Surrogate-model predictions

A vanadium-on-Si substitution next to a Be-on-Si substitution in 4H-SiC in P6$_3$mc, hexagonal was studied in estimated HSE06 hybrid DFT, where its pairing energy (neutral defects, positive means attraction) equals 1.45 eV.

B on Mo's site next to Ti on Mo's site in molybdenite (MoS2) in P63/mmc was studied in ML-HSE06, where its binding energy (positive if they attract) (B_Mo(-1) + Ti_Mo(-1) → B_Mo–Ti_Mo(-2)) equals 0.12 eV.

The N_O-Li_i complex in anatase TiO2 in I41/amd was studied in ML-HSE06, where its binding energy evaluated at the host's own trapped hole's level equals -2.07 eV.

The 0 state of Cr_int in ZrO2 (monoclinic) was studied in estimated HSE06, where its activation energy for migration equals 2.46 eV.